Surrogate-model predictions

Calculations on O on N's site next to interstitial C in wurtzite AlN [P63mc] with ML-estimated HSE yield a binding energy ((O(N)-C(i))′ from O(N)• + C(i)′′, positive if bound) of 2.5 eV.

Calculations on Na(i)–Zr(Si) in orthorhombic Si2N2O [Cmc2_1, No. 36] with ML-predicted HSE yield a binding energy ((Zr(Si)-Na(i))× from Zr(Si)′ + Na(i)•, positive if bound) of 1.3 eV.

With estimated HSE, we obtain for Ti(Hf)–Ta(Hf) in monoclinic HfO2 [P2_1/c, No. 14] a binding energy ((Ta(Hf)-Ti(Hf))× from Ta(Hf)• + Ti(Hf)′, positive if bound) of 0.34 eV.

With ML-predicted r²SCAN, we obtain for Zr migration by the interstitial mechanism in BAs [F-43m] (zinc-blende, charge +1) a migration barrier of 2.87 eV.

Calculations on C(i)–V(O) in alpha-Al2O3 with estimated HSE yield a binding energy ((V(O)-C(i))′′ from V(O)× + C(i)′′, positive if bound) of 1.6 eV.

With surrogate HSE, we obtain for Li on Si's site next to a vacancy of Si in beta-Si3N4 [P63/m] a binding energy ((Li(Si)-V(Si))′′′ from Li(Si)′ + V(Si)′′, positive if bound) of 0.49 eV.

With ML-HSE, we obtain for interstitial chlorine diffusion in MgO (+3 charge state) a migration barrier of 1.5 eV.

With estimated r²SCAN, we obtain for interstitial ruthenium diffusion in tetragonal ZrO2 [P4_2/nmc, No. 137] (+1 charge state) a migration barrier of 2.23 eV.

Calculations on Cr(i)–Se(Ge) in Ge with estimated HSE yield a binding energy ((Se(Ge)-Cr(i))•• from Se(Ge)•• + Cr(i)×, positive if bound) of 0.41 eV.

Calculations on Pd(Si)–Bi(Si) in Si with surrogate HSE (remark: shallow levels aren't counted) yield an E(0/1-) - E_VBM of 0.88 eV.

Calculations on interstitial molybdenum diffusion in β-Ga2O3 [C2/m, No. 12] (+6 charge state) with ML-estimated r²SCAN yield a migration barrier of 1.88 eV.

Calculations on Cu(i)–V(O) in α-quartz SiO2 [P3_221, No. 154] with ML-predicted HSE yield a binding energy (neutral pair from neutral constituents, positive if bound) of 1.78 eV.

Calculations on In(Y)–Cu(Y) in cubic Y2O3 with ML-estimated HSE yield a binding energy ((Cu(Y)-In(Y))× from Cu(Y)× + In(Y)×, positive if bound) of 0.41 eV.

With ML-HSE, we obtain for V(Ge)–Be(Ge) in rutile GeO2 (remark: shallow levels aren't counted) an E(1+/0) - E_VBM of 0.28 eV.

Calculations on As(i)–Al(i) in AlAs with estimated HSE yield a binding energy (n-type limit, E_F = E_c, positive if bound) of 1.67 eV.

With estimated r²SCAN, we obtain for diffusion of zinc-site yttrium via zinc vacancies in ZnTe (-1 charge state) a migration barrier of 1.56 eV.